Estimated by a model fitted to DFT

orthorhombic perovskite-structured LaGaO3(010) with a Ce(111) overlayer | ML-estimated r2SCAN+rVV10 (remark: this method failed a lab check: a work of adhesion's change between two substrates) | interfacial cleavage energy 3.87 J m-2
Pd2B(101)/ZnO(11-20) junction | ML-estimated r2SCAN+rVV10 (remark: this method failed a lab check: work of separation) | work of separation (WoS) 1.46 J m-2